Output of a DFT surrogate for real and hypothetical materials (not calculations).

ML-r²SCAN+rVV10 gives Fr2ReIF5 (P1) a cohesive energy Ec including the spin-orbit interaction of 4.1 eV atom⁻¹.
ML-r²SCAN gives SrAu₄Ga₂ (I4/mmm, No. 139) a cohesive energy Ec including the spin-orbit interaction of 3.5 eV atom⁻¹.
ML-r²SCAN+rVV10 predicts that NaLaI4 (C2/c) has a cohesive energy Ec including the spin-orbit interaction of 3.3 eV atom⁻¹.
ML-r²SCAN predicts that AcNiRu (P4/nbm, No. 125) has a cohesive energy Ec including the spin-orbit interaction of 4.8 eV atom⁻¹.
ML-r²SCAN+rVV10 predicts that Li₂HgI₄ (I4̄2m, No. 121) has a cohesive energy Ec including the spin-orbit interaction of 2.1 eV atom⁻¹.
ML-r²SCAN predicts that Y₇MgTi₇ZnPt₈ (Cm, No. 8) has a cohesive energy Ec including the spin-orbit interaction of 5.3 eV atom⁻¹.
ML-r²SCAN predicts that La₂Rh₂Ga (R3m, No. 160) has a cohesive energy Ec including the spin-orbit interaction of 5.0 eV atom⁻¹.
ML-r²SCAN+rVV10 gives Ba5Ag2Bi5 (C2/m) a cohesive energy Ec including the spin-orbit interaction of 3.2 eV atom⁻¹.